1L-WSe2 contacted by TaS2 by ML-r2SCAN+rVV10 with HSE06 band edges (remark: this method failed a lab check) -> electron injection barrier 1.94 eV
monoclinic La4Ac2Ba3O12 in P2_1, no. 4 by ML-r2SCAN -> εs 29.8